PdCu3(111)/RuSi(110) | ML-r2SCAN+rVV10 (remark: this method failed a lab check) | interface separation energy: 3.53 J m⁻²
TaIr3(110)/La2Zr2O7(110) | ML-r2SCAN+rVV10 (remark: this method failed a lab check) | interface separation energy: 1.62 J m⁻²
P-4m2 InGaP2(100) [zincblende (110)] on Ia-3 Gd2O3(110) | ML-r2SCAN+rVV10 (remark: this method failed a lab check) | interface separation energy: 1.13 J m⁻²
AgCl(110)/Cu3NbSe4(100) | ML-r2SCAN+rVV10 (remark: this method failed a lab check) | interface separation energy: 0.84 J m⁻²
rhombohedral GeTe(11-20)/TiW(100) [bcc (100)] | ML-r2SCAN+rVV10 (remark: this method failed a lab check) | interface separation energy: 3.06 J m⁻²
OsP2(101)/Sr2PdO3(001) | ML-r2SCAN+rVV10 (remark: this method failed a lab check) | interface separation energy: 1.10 J m⁻²
A15 W(110)/Mg2Sn(110) | ML-r2SCAN+rVV10 (remark: this method failed a lab check) | interface separation energy: 2.83 J m⁻²
Bi2Te3(0001)/cubic TaN(100), lattice match 2 | ML-r2SCAN+rVV10 (remark: this method failed a lab check) | interface separation energy: 0.82 J m⁻²
Pnma MoGe2(001) on P4/nmm LaOF(100) | ML-r2SCAN+rVV10 (remark: this method failed a lab check) | interface separation energy: 1.22 J m⁻²
I4/mmm ZrAl3(001) on Pmmn Cu3Al(100) | ML-r2SCAN+rVV10 (remark: this method failed a lab check) | interface separation energy: 3.13 J m⁻²
TaRuSb(110)/KPrO2(10-14) | ML-r2SCAN+rVV10 (remark: this method failed a lab check) | interface separation energy: 1.31 J m⁻²
BaMg2Sb2(0001)/4H SiC(11-20) | ML-r2SCAN+rVV10 (remark: this method failed a lab check) | interface separation energy: 1.53 J m⁻²